Estimated by a model fitted to DFT

ML-estimated HSE06 predicts that a complex of substitutional Re on the Mo site and W substituting for Mo at nearest-neighbour separation in 2H-MoS2 (P63/mmc) (remark: shallow levels aren't counted) has a thermodynamic +1/0 level above the valence band of 0.98 eV.
estimated HSE06 gives Ag occupying one Ga site paired with In occupying one Ga site at nearest-neighbour distance in zinc-blende GaP (remark: shallow levels aren't counted) a 0/-1 ionization level above the VBM of 0.31 eV.
surrogate HSE06 predicts that arsenic in place of one nitrogen atom paired with gallium replacing a boron atom in bulk hexagonal BN (remark: shallow levels aren't counted) has a transition level for 0/-1 relative to the VBM of 4.61 eV.
ML-HSE06 predicts that substitutional B on the Si sublattice next to a F_i interstitial in 3C-SiC (F-43m) (remark: shallow levels aren't counted) has a thermodynamic charge transition level (+1/0) from the valence band of 0.1 eV.
ML-predicted HSE06 gives a Cu interstitial beside Na in place of one Si atom in quartz (SiO2) (P3221) (remark: shallow levels aren't counted) an energy of the 0/-1 transition above the valence band top of 2.73 eV.
estimated HSE06 predicts that substitutional W on the In sublattice beside W at an In site in crystalline InGaZnO4, with Ga and Zn ordered in rows (remark: shallow levels aren't counted) has a E(+3/+2) − E_VBM of 2.42 eV.
estimated HSE06 gives Te on O's site next to Te on O's site in ferroelectric orthorhombic HfO2 (remark: shallow levels aren't counted) a thermodynamic +2/0 level above the valence band of 2.32 eV.
surrogate HSE06 predicts that a nearest-neighbor pair of a copper interstitial and a chlorine atom at an interstitial site in Ge-I (remark: shallow levels aren't counted) has a transition level for +1/0 relative to the VBM of 0.55 eV.
estimated HSE06 gives Na on Al's site next to a vacancy of Al in theta-Al2O3 (remark: shallow levels aren't counted) a transition level above valence band (0/-1) of 1.28 eV.
surrogate HSE06 predicts that Si occupying one Ti site directly beside Nb on the Ti sublattice in rutile TiO2 (P42/mnm) (remark: shallow levels aren't counted) has a E(+2/+1) − E_VBM of 0.3 eV.
estimated HSE06 gives a single Mn atom replacing Ga and one S atom in place of a host N atom on neighbouring sites in α-GaN (remark: shallow levels aren't counted) a (+1/0) level measured from the valence band maximum of 1.22 eV.
ML-estimated HSE06 gives aluminum at a zirconium site next to beryllium replacing a zirconium atom in monoclinic ZrO2 (remark: shallow levels aren't counted) a transition level above valence band (-1/-3) of 1.91 eV.
estimated HSE06 predicts that the nearest-neighbour pair of one Cd atom in place of a host In atom and one Ni atom in an interstitial position in zinc-blende InP (remark: shallow levels aren't counted) has a 0/-1 level, VBM-referenced of 0.78 eV.
ML-predicted HSE06 predicts that a single C atom replacing Se adjacent to a single Al atom replacing Zn in zinc-blende ZnSe (remark: shallow levels aren't counted) has a transition level for 0/-1 relative to the VBM of 0.58 eV.
surrogate HSE06 predicts that one S atom in place of a host O atom as a nearest neighbour of a single Zn atom replacing La in rhombohedral LaAlO3 (R-3c) (remark: shallow levels aren't counted) has a thermodynamic charge transition level (+5/+3) from the valence band of 0.71 eV.
ML-HSE06 predicts that the Cd_Ce substitutional defect adjacent to Li at a site normally held by Ce in cubic CeO2 (remark: shallow levels aren't counted) has a transition level above valence band (-4/-5) of 1.9 eV.
estimated HSE06 predicts that Ga at a Sn site next to Li in place of one Sn atom in rutile SnO2 (remark: shallow levels aren't counted) has a -2/-3 level, VBM-referenced of 1.94 eV.
ML-estimated HSE06 predicts that Si on O's site next to Zr on Ga's site in β-Ga2O3 (remark: shallow levels aren't counted) has a transition level above valence band (+1/-1) of 3.17 eV.
estimated HSE06 predicts that the V_O-Zn_i complex in wurtzite ZnO (remark: shallow levels aren't counted) has a ε(+4/+2) above the valence band maximum of 0.42 eV.
surrogate HSE06 predicts that the nearest-neighbour pair of the Zn-on-Ge substitution and Ca at a site normally held by Ge in SiGe, ordered as zinc blende (the real alloy is random) (remark: shallow levels aren't counted) has a transition level above valence band (-1/-2) of 0.46 eV.
ML-HSE06 gives Cl on O's site next to I on O's site in hexagonal La2O3 (remark: shallow levels aren't counted) an energy of the +4/+2 transition above the valence band top of 0.84 eV.
ML-estimated HSE06 predicts that interstitial Fe next to an extra Cl atom between lattice sites in c-Si (remark: shallow levels aren't counted) has an energy of the +2/+1 transition above the valence band top of 0.14 eV.
ML-HSE06 predicts that substitutional Ta on the Hf site directly beside substitutional N on the O site in HfSiO4 (I41/amd) (remark: shallow levels aren't counted) has a +3/+2 ionization level above the VBM of 0.62 eV.
surrogate HSE06 predicts that the B_Sn-Hf_Sn pair in alpha-SnO (P4/nmm) (remark: shallow levels aren't counted) has a 0/-1 thermodynamic level (from VBM) of 0.43 eV.
estimated HSE06 gives La in place of one In atom next to Li in place of one Ga atom in CuAu-I ordered InGaAs2 (P-4m2) (an ordered alloy) (remark: shallow levels aren't counted) a transition level above valence band (-1/-2) of 0.3 eV.
estimated HSE06 gives the 1NN complex of C on the Si sublattice with the As_N substitutional defect in β-Si3N4 (remark: shallow levels aren't counted) a location of ε(0/-1) above the valence band edge of 3.91 eV.
ML-HSE06 predicts that W on Ge's site next to interstitial F in rutile GeO2 (P42/mnm) (remark: shallow levels aren't counted) has a transition level for +1/0 relative to the VBM of 2.98 eV.
ML-HSE06 predicts that magnesium at a tungsten site next to a Fe_i interstitial in bulk 2H-WS2 (remark: shallow levels aren't counted) has a 0/-1 level relative to the VBM of 0.29 eV.
ML-predicted HSE06 gives the nearest-neighbour configuration of the F_As substitutional defect and one C atom in place of a host As atom in zinc-blende AlAs (remark: shallow levels aren't counted) a thermodynamic 0/-1 level above the valence band of 1.34 eV.
ML-estimated HSE06 predicts that the Si_Cd substitutional defect and the Br_Te substitutional defect on neighbouring sites in zinc-blende CdTe (remark: shallow levels aren't counted) has a +3/+1 level relative to the VBM of 0.71 eV.
ML-estimated HSE06 predicts that the 1NN complex of Be at a site normally held by Zn with B at a site normally held by Zn in zinc-blende ZnTe (remark: shallow levels aren't counted) has an energy of the +1/-1 transition above the valence band top of 2.06 eV.
ML-estimated HSE06 gives a complex of sodium in place of one hafnium atom and yttrium at a zirconium site in Hf0.5Zr0.5O2 in hafnia's polar orthorhombic form, with Hf and Zr in alternate (001) planes (remark: shallow levels aren't counted) a -1/-2 ionization level above the VBM of 1.3 eV.